CuAgBiSbO6(11-20) surface in #156 was studied in ML-r²SCAN+U, where its surface energy γ equals 0.69 J/m2.
Mn3Ni6PdPt2 in #156 was studied in ML-r2SCAN, where its enthalpy of formation equals -0.25 eV atom⁻¹.
Si0.53Al0.47O0.335N0.953 glass was studied in ML-r²SCAN with HSE06's shift (remark: a learned potential made the glass; this method failed a lab check), where its estimated optical gap E_opt from Tauc extrapolation equals 4.66 eV.
K3PaTe4 in #65 was studied in ML-HSE06, where its estimated E_gap equals 1.52 eV.